Estimates for ideal, clean interfaces

{"compound": "tetragonal CdSiAs2 (110) covered by trigonal CaMg2N2 (10-11)", "method": "ML-predicted r²SCAN+rVV10", "work per unit area to separate the interface into two free surfaces [J/m2]": 0.69}
{"compound": "tetragonal HfO2 (100) covered by cubic LuRh2 (110)", "method": "ML-predicted r²SCAN+rVV10", "remark": "this method failed a lab check: work of separation", "work per unit area to separate the interface into two free surfaces [J/m2]": 1.91}
{"compound": "Pm-3m LaPb3(100) on P21/c Ba3As14(010)", "method": "ML-predicted r²SCAN+rVV10", "remark": "this method failed a lab check: work of separation", "work per unit area to separate the interface into two free surfaces [J/m2]": 0.84}
{"compound": "tetragonal AgInSe2 (110) covered by cubic LuPd (110)", "method": "ML-predicted r²SCAN+rVV10", "remark": "this method failed a lab check: work of separation", "work per unit area to separate the interface into two free surfaces [J/m2]": 1.83}
{"compound": "Mg(0001) on Sc-ended ScB2(0001) (aluminium diboride structure)", "method": "ML-predicted r²SCAN+rVV10", "remark": "this method has passed no lab check, and failed one on pairs that react", "reversible work per unit area to separate the interface into two free surfaces [J/m2]": 1.93}
{"compound": "C15 ZrW2 (111) covered by cubic HfB12 (111)", "method": "ML-predicted r²SCAN+rVV10", "work per unit area to separate the interface into two free surfaces [J/m2]": 7.88}
{"compound": "rhombohedral Sb (0001) covered by cubic LaPb3 (111)", "method": "ML-predicted r²SCAN+rVV10", "work per unit area to separate the interface into two free surfaces [J/m2]": 0.62}
{"compound": "orthorhombic BiVO4 (010) covered by TaN (10-11) [P-62m]", "method": "ML-predicted r²SCAN+rVV10", "remark": "this method failed a lab check: work of separation", "work per unit area to separate the interface into two free surfaces [J/m2]": 1.8}
{"compound": "tetragonal Nb3B2 (110) covered by orthorhombic TiGe2 (010)", "method": "ML-predicted r²SCAN+rVV10", "work per unit area to separate the interface into two free surfaces [J/m2]": 3.81}
{"compound": "orthorhombic In4Se3 (010) covered by cubic PbSe (100)", "method": "ML-predicted r²SCAN+rVV10", "work per unit area to separate the interface into two free surfaces [J/m2]": 0.21}
{"compound": "rhombohedral NiS (02-21) covered by fcc Pb (100)", "method": "ML-predicted r²SCAN+rVV10", "work per unit area to separate the interface into two free surfaces [J/m2]": 1.07}
{"compound": "hexagonal SrAgP (10-10) covered by cubic Li3Sb (111)", "method": "ML-predicted r²SCAN+rVV10", "work per unit area to separate the interface into two free surfaces [J/m2]": 0.94}
{"compound": "Zr (0001) coating on Sn-terminated Zr2SnC (0001) (211 MAX structure)", "method": "ML-predicted r²SCAN+rVV10", "remark": "this method has passed no lab check, and failed one on pairs that react", "reversible work per unit area to separate the interface into two free surfaces [J/m2]": 3.5}
{"compound": "hexagonal SrPd5 (10-10) covered by hexagonal Ti2GaC (0001)", "method": "ML-predicted r²SCAN+rVV10", "work per unit area to separate the interface into two free surfaces [J/m2]": 5.02}
{"compound": "Fm-3m Co2FeAl(110) on P4132 Nb3Al2C(110)", "method": "ML-predicted r²SCAN+rVV10", "work per unit area to separate the interface into two free surfaces [J/m2]": 3.56}
{"compound": "orthorhombic FeAl6 (001) covered by bcc Cr (110)", "method": "ML-predicted r²SCAN+rVV10", "work per unit area to separate the interface into two free surfaces [J/m2]": 3.76}
{"compound": "Fm-3m ThN(100) on P63mc CdSe(11-20)", "method": "ML-predicted r²SCAN+rVV10", "remark": "this method failed a lab check: work of separation", "work per unit area to separate the interface into two free surfaces [J/m2]": 1.18}
{"compound": "orthorhombic Sb2S3 (101) covered by fcc Rh (111)", "method": "ML-predicted r²SCAN+rVV10", "remark": "this method failed a lab check: work of separation", "work per unit area to separate the interface into two free surfaces [J/m2]": 2.13}
{"compound": "pyrite-type PdAs2 (110) covered by cubic Fe3O4 (100)", "method": "ML-predicted r²SCAN+rVV10", "work per unit area to separate the interface into two free surfaces [J/m2]": 1.11}
{"compound": "P-4m2 HgCdTe2(100) [zincblende (110)] on R3c BiAlO3(11-20)", "method": "ML-predicted r²SCAN+rVV10", "work per unit area to separate the interface into two free surfaces [J/m2]": 0.56}
{"compound": "rock-salt ErAs (100) covered by monoclinic CuAl (10-1)", "method": "ML-predicted r²SCAN+rVV10", "work per unit area to separate the interface into two free surfaces [J/m2]": 1.68}
{"compound": "cubic ScB12 (110) covered by cubic TiRu (110)", "method": "ML-predicted r²SCAN+rVV10", "work per unit area to separate the interface into two free surfaces [J/m2]": 5.14}
{"compound": "I4/mmm In(001) on Pbam Ti9Se2(010)", "method": "ML-predicted r²SCAN+rVV10", "work per unit area to separate the interface into two free surfaces [J/m2]": 1.91}
{"compound": "tetragonal SrCu2O2 (100) covered by cubic AlAs (110)", "method": "ML-predicted r²SCAN+rVV10", "work per unit area to separate the interface into two free surfaces [J/m2]": 0.7}
{"compound": "F-43m BN(100) on Pnma SrHfO3(010)", "method": "ML-predicted r²SCAN+rVV10", "work per unit area to separate the interface into two free surfaces [J/m2]": 2.77}
{"compound": "monoclinic Lu2WO6 (100) covered by rhombohedral InF3 (01-12)", "method": "ML-predicted r²SCAN+rVV10", "work per unit area to separate the interface into two free surfaces [J/m2]": 1.74}
{"compound": "hexagonal Ti2AlC (0001) covered by CsCl-type NdHg (100)", "method": "ML-predicted r²SCAN+rVV10", "work per unit area to separate the interface into two free surfaces [J/m2]": 3.07}
{"compound": "tetragonal V3B2 (100) covered by bcc Na (100)", "method": "ML-predicted r²SCAN+rVV10", "work per unit area to separate the interface into two free surfaces [J/m2]": 1.53}
{"compound": "Fm-3m Pt(111) on P212121 Ag2GeO3(001)", "method": "ML-predicted r²SCAN+rVV10", "remark": "this method failed a lab check: work of separation", "work per unit area to separate the interface into two free surfaces [J/m2]": 2.05}
{"compound": "orthorhombic PtSi (101) covered by hexagonal Zr5Al3C (0001)", "method": "ML-predicted r²SCAN+rVV10", "work per unit area to separate the interface into two free surfaces [J/m2]": 3.53}
{"compound": "hexagonal NiAs (10-10) covered by β′-TaRu (101)", "method": "ML-predicted r²SCAN+rVV10", "work per unit area to separate the interface into two free surfaces [J/m2]": 3.18}
{"compound": "α-MoB (001) covered by tetragonal Y2BiO2 (103)", "method": "ML-predicted r²SCAN+rVV10", "work per unit area to separate the interface into two free surfaces [J/m2]": 1.82}